Estimated by a model fitted to DFT

ML-estimated r²SCAN+rVV10 predicts that cubic Ni3Ge(110) covered by cubic VH2(110) has a work of separation W_sep of 3.6 J/m². ML-estimated r²SCAN+rVV10 predicts that cubic TiC(100) covered by trigonal Ni2In3(0001) has a work of separation W_sep of 1.45 J/m².